Surrogate-model predictions

compound, functional, remark, result
NdSe(100) (Fm3̄m) deposited on Ti₄O₅(100) (I4/m), ML-r2SCAN+rVV10, -, work per unit area to separate the interface into two free surfaces 1.7 J m-2
CaAg(010) (Cmcm) deposited on GaS(0001) (P6₃/mmc), ML-r2SCAN+rVV10, this method failed a lab check: work of separation, work per unit area to separate the interface into two free surfaces 0.7 J m-2
Hf₂Te(100) (C2/m) deposited on GeS(001) (Pnma), ML-r2SCAN+rVV10, this method failed a lab check: work of separation, work per unit area to separate the interface into two free surfaces 1.2 J m-2
Fd-3m TiW(100) [bcc (100)] on P42/mnm IrO2(101), ML-r2SCAN+rVV10, -, work per unit area to separate the interface into two free surfaces 5.3 J m-2
CoSi(111) (P2₁3) deposited on CaZn₂P₂(0001) (P3̄m1), ML-r2SCAN+rVV10, this method failed a lab check: work of separation, work per unit area to separate the interface into two free surfaces 2.2 J m-2
P63/mcm Ti5Si3(10-11) on Fm-3m CaF2(110), ML-r2SCAN+rVV10, this method failed a lab check: work of separation, work per unit area to separate the interface into two free surfaces 1.1 J m-2
Li(111) (Im3̄m) deposited on MgAl₂Se₄(0001) (R3̄m), ML-r2SCAN+rVV10, this method failed a lab check: work of separation, work per unit area to separate the interface into two free surfaces 0.5 J m-2
Y₂BiO₂(001) (I4/mmm) deposited on PdHg(101) (P4/mmm), ML-r2SCAN+rVV10, -, work per unit area to separate the interface into two free surfaces 2.6 J m-2
BiInO₃(110) (Pna2₁) deposited on Cs₂HgO₂(110) (I4/mmm), ML-r2SCAN+rVV10, -, work per unit area to separate the interface into two free surfaces 0.7 J m-2
film of CuPd(110) on LiTaO₃(112̄0), ML-r2SCAN+rVV10, this method failed a lab check: a work of adhesion's change between two substrates, reversible work per unit area to separate the interface into two free surfaces 1 J m-2
Pm-3m BaNbO3(111) on P-6m2 WC(10-11), ML-r2SCAN+rVV10, -, work per unit area to separate the interface into two free surfaces 2.9 J m-2
P6/mmm BaAg5(11-21) on Pbcm TlF(100), ML-r2SCAN+rVV10, this method failed a lab check: work of separation, work per unit area to separate the interface into two free surfaces 0.6 J m-2
CoGa(110) (Pm3̄m) deposited on LaGa₂(101̄1) (P6/mmm), ML-r2SCAN+rVV10, -, work per unit area to separate the interface into two free surfaces 2.3 J m-2
Pmn21 Ag3PS4(100) on P-3m1 MgI2(0001), ML-r2SCAN+rVV10, -, work per unit area to separate the interface into two free surfaces 0.2 J m-2
P4/mmm MnPt(110) on P63/mmc MoSe2(0001), ML-r2SCAN+rVV10, this method failed a lab check: work of separation, work per unit area to separate the interface into two free surfaces 1 J m-2
P-6m2 TaN(10-10) on Im-3 IrP3(100), ML-r2SCAN+rVV10, this method failed a lab check: work of separation, work per unit area to separate the interface into two free surfaces 0.7 J m-2